Machine-learning estimates, not calculations

Si at a site normally held by Hf as a nearest neighbour of C occupying one Hf site in monoclinic HfO2 was studied in ML-estimated HSE06, where its binding energy (positive if they attract) (C_Hf(-2) + Si_Hf(-1) → C_Hf–Si_Hf(-3)) equals 0.95 eV.

Within ML-estimated HSE06, gallium in place of one carbon atom paired with tin replacing a silicon atom in 4H-SiC is found to have a binding energy (positive if they attract) (between neutral defects) of 0.03 eV.